Rough figures, taken from calculations and perturbed at random

Calculations on Sr at a Hf site beside a Sc_Hf substitution in HfZrO4 in Pc (an ordered alloy) with approximate HSE06 yield a charge-conserving binding energy for Sc_Hf(-1) + Sr_Hf(0) → Sc_Hf–Sr_Hf(-1) of 0.89 eV.
Calculations on the Be_B-V_N pair in bulk hexagonal BN with approximate HSE06 yield a binding energy (positive if they attract) (Fermi level at mid-gap) of 2.98 eV.
With approximate HSE06, we obtain for the F_N substitutional defect with Be occupying one Ga site as its nearest neighbour in wurtzite GaN a pair binding energy for a Fermi level at the valence band's top of 1.36 eV.
Calculations on the nearest-neighbour configuration of substitutional Cu on the Ga site and a single Te atom replacing As in zinc-blende GaAs with approximate HSE06 yield a binding energy with the Fermi level at the valence band's top of 0.43 eV.
Calculations on the nearest-neighbour configuration of C at a site normally held by O and one F atom in place of a host O atom in cubic In2O3 with approximate HSE06 yield a fixed-charge binding energy for C_O(+2) + F_O(+1) → C_O–F_O(+3) of -0.7 eV.
Calculations on La replacing a Zr atom paired with Mg on the Zr site in monoclinic ZrO2 with approximate HSE06 yield a complex binding energy with E_F at the conduction band's bottom of -0.22 eV.
With approximate HSE06, we obtain for the nearest-neighbour configuration of S at a site normally held by O and the Al_Ga substitutional defect in monoclinic Ga2O3 a defect-pair binding energy for Al_Ga(0) + S_O(0) → Al_Ga–S_O(0) of -0.24 eV.
Calculations on Zr occupying one Al site with La on the Al sublattice as its nearest neighbour in α-Al2O3 with approximate HSE06 yield a binding energy in the neutral charge state of 0.47 eV.
With approximate HSE06, we obtain for F replacing an O atom next to an In atom occupying a Zn site in zincite (ZnO) a stabilization energy of the pair in F_O(+1) + In_Zn(+1) → F_O–In_Zn(+2) of -0.77 eV.
Calculations on B on Si's site next to Hf on Si's site in α-quartz SiO2 with approximate HSE06 (remark: the host may rearrange around B_Si–Hf_Si(+1)) yield a binding energy (positive if they attract) (Fermi level at the valence band's top) of 0.16 eV.
Calculations on Hf on Al's site next to Li on Al's site in 2H-AlN with approximate HSE06 yield a binding energy with the Fermi level at the conduction band's bottom of 0.51 eV.
Calculations on the O vacancy next to substitutional Al on the Ge site in quartz-type GeO2 with approximate HSE06 (remark: a lower state of Al_Ge–v_O(+2) may be missing) yield a binding energy (attraction positive) for Al_Ge(0) + v_O(+2) → Al_Ge–v_O(+2) of 0.51 eV.